Surrogate-model predictions

4H-SiC, Mg on Si's site next to Se on C's site
functional: ML-HSE06
remark: shallow levels aren't counted
ε(+1/0) above the valence band maximum: 0.36 eV

MgO in Fm-3m, diffusing Sb interstitials [+3], rock-salt
functional: ML-estimated r2SCAN
activation energy for migration: 2.27 eV

hexagonal La2O3, C_O-Si_La complex
functional: ML-HSE06
binding energy at E_F = the conduction band's bottom: 0.94 eV

monoclinic ZrO2 in P21/c, one W atom in place of a host Zr atom with one Li atom in place of a host Zr atom as its nearest neighbour
functional: ML-predicted HSE06
E_B (neutral): 4.59 eV

Ge in Fd-3m, W migration by the vacancy mechanism, diamond-cubic, on Ge's site, paired with a vacancy of Ge, charge +3
functional: ML-estimated HSE06
migration barrier: 1.82 eV

monoclinic Ga2O3, substitutional Y on the Ga sublattice beside a Si_Ga substitution
functional: ML-estimated HSE06
binding energy of the complex formed via Si_Ga(+1) + Y_Ga(0) → Si_Ga–Y_Ga(+1): 0.1 eV

α-Al2O3 in R-3c, N on O's site next to interstitial F
functional: estimated HSE06
remark: shallow levels aren't counted
+4/+3 charge-state transition energy above the VBM: 0.35 eV

C in Fd-3m, interstitial Li in the first coordination shell of an empty C lattice site
functional: ML-HSE06
energy gain upon v_C(0) + Li_i(+1) → v_C–Li_i(+1): 3.34 eV